Machine-learning estimates, not calculations

According to ML-HSE06, an As atom occupying an O site paired with Nb at a Hf site in monoclinic HfO2 (remark: shallow levels aren't counted) has a location of ε(0/-1) above the valence band edge of 4.16 eV.
At the estimated HSE06 level, the 1NN complex of the Co interstitial with Te on the O sublattice in monoclinic ZrO2 (remark: shallow levels aren't counted) shows a transition level above valence band (+4/+3) of 1.46 eV.
According to estimated HSE06, Y on Al's site next to interstitial C in α-Al2O3 (remark: shallow levels aren't counted) has a transition level above valence band (-1/-2) of 5.48 eV.
According to estimated HSE06, a Cr_i interstitial beside Ba substituting for Ga in monoclinic Ga2O3 (remark: shallow levels aren't counted) has a +3/+2 ionization level above the VBM of 0.39 eV.
At the ML-HSE06 level, Ga on N's site next to Hf on Si's site in β-Si3N4 (remark: shallow levels aren't counted) shows a (+2/+1) level measured from the valence band maximum of 1.42 eV.
According to ML-estimated HSE06, a complex of substitutional fluorine on the oxygen sublattice and interstitial copper in α-quartz SiO2 (remark: shallow levels aren't counted) has a +3/+2 level, VBM-referenced of 0.61 eV.
According to ML-predicted HSE06, a nearest-neighbor pair of Te at an O site and Sr at a Hf site in HfZrO4 in Pc (an ordered alloy) (remark: shallow levels aren't counted) has a thermodynamic +4/+2 level above the valence band of 1.52 eV.
At the surrogate HSE06 level, the As_Si-Mg_Si pair in 4H-SiC (remark: shallow levels aren't counted) shows a 0/-1 level, VBM-referenced of 0.8 eV.
At the surrogate HSE06 level, Ba on the Ga sublattice and an extra C atom between lattice sites side by side in wurtzite GaN (remark: shallow levels aren't counted) shows a ε(+1/0) referenced to the valence band edge of 1.85 eV.
According to estimated HSE06, H at an interstitial site as a nearest neighbour of the Mo-on-In substitution in bixbyite In2O3 (remark: shallow levels aren't counted) has a transition level above valence band (+2/+1) of 2.59 eV.